# Predictions of a model fitted to DFT for real and hypothetical materials

## amorphous W86Y14 oxide
ML-r2SCAN+rVV10 results
remark: a learned potential made the glass
Young's modulus of elasticity: 39 GPa

## non-crystalline Ge–As–Sb–Te (28 at.% Ge, 22 at.% As, 26 at.% Sb and 24 at.% Te)
ML-r2SCAN+rVV10 results
remark: a learned potential made the glass
Young's modulus of elasticity: 33 GPa

## non-crystalline B₀.₃₅Si₀.₂₉Ca₀.₁₈Al₀.₁₈Ox
ML-r2SCAN+rVV10 results
remark: a learned potential made the glass
Young's modulus of elasticity: 61 GPa

## amorphous Ta18Te59Si23
ML-DFT-r2SCAN results
remark: a learned potential made the glass; the modulus is about 15% above a fully relaxed glass's
Young's modulus of elasticity: 26 GPa

## non-crystalline SiHfGeOx (Si:Hf:Ge = 69:24:7)
ML-r2SCAN+rVV10 results
remark: a learned potential made the glass
Young's modulus of elasticity: 70 GPa

## non-crystalline Si-B-Ca-O-N (cation ratio Si:B:Ca = 62:24:14, N/(N+O) = 0.19)
ML-r2SCAN+rVV10 results
remark: a learned potential made the glass
Young's modulus of elasticity: 75 GPa

## amorphous silicon-carbon-hydrogen (48 at.% Si, 48 at.% C and 4 at.% H, ρ = 2.129 g/cm³)
ML-r2SCAN+rVV10 results
remark: a learned potential made the glass
Young's modulus of elasticity: 150 GPa

## amorphous Ga12Te45S43
ML-r2SCAN+rVV10 results
remark: a learned potential made the glass
Young's modulus of elasticity: 22 GPa

## non-crystalline Ag–As–Se (21 at.% Ag, 24 at.% As and 55 at.% Se)
ML-r2SCAN+rVV10 results
remark: a learned potential made the glass
Young's modulus of elasticity: 26 GPa

## amorphous Ge75Si17Ga8 oxide
ML-r2SCAN+rVV10 results
remark: a learned potential made the glass
Young's modulus of elasticity: 47 GPa

## non-crystalline Ge–Te–Se–S (23 at.% Ge, 43 at.% Te, 14 at.% Se and 20 at.% S)
ML-r2SCAN+rVV10 results
remark: a learned potential made the glass
Young's modulus of elasticity: 18 GPa

## non-crystalline Ti₀.₄₈Hf₀.₃₅La₀.₁₇Ox
ML-r2SCAN+rVV10 results
remark: a learned potential made the glass
Young's modulus of elasticity: 120 GPa